* Ba2NpO5 (#62), (101) slab, from the bulk band edges: ML-HSE06 hybrid DFT E_vac − E_VBM 5.25 eV
* BiY3S6 (#11), (10-1) slab, from the bulk band edges: ML-HSE06 hybrid DFT E_vac − E_VBM 6.11 eV
* RaEuF5 (#15), (11-3) slab, from the bulk band edges: ML-HSE06 hybrid DFT E_vac − E_VBM 8.71 eV
* NiMoO4·H2O (C2/c), (010) surface, from the bulk band edges: ML-r2SCAN meta-GGA E_vac − E_VBM 7.18 eV
* Zn31SnO16S16 (#5), (100) slab, from the bulk band edges: ML-r2SCAN meta-GGA E_vac − E_VBM 4.97 eV
* Ca2Si3O8 (P21/c), (100) surface, from the bulk band edges: ML-HSE06 hybrid DFT E_vac − E_VBM 7.91 eV
* BiMoO4F (#12), (110) slab, from the bulk band edges: ML-HSE06 hybrid DFT E_vac − E_VBM 8.48 eV
* Zn3Al3Ge2SbO14 (#150), (10-10) slab, from the bulk band edges: ML-r2SCAN meta-GGA E_vac − E_VBM 8.17 eV
* CsNdGeS4 (P21), (10-1) surface, from the bulk band edges: ML-r2SCAN+rVV10 (remark: 4f levels left out) E_vac − E_VBM 5.20 eV
* Ba2NiTeO6 (#225), (100) slab, from the bulk band edges: ML-r2SCAN+U E_vac − E_VBM 4.29 eV
* Sr3MoO6 (#14), (010) slab, from the bulk band edges: ML-HSE06 hybrid DFT E_vac − E_VBM 6.80 eV
* Na2ZnV2O7 (P-421m), (104) surface, from the bulk band edges: ML-HSE06 hybrid DFT E_vac − E_VBM 7.87 eV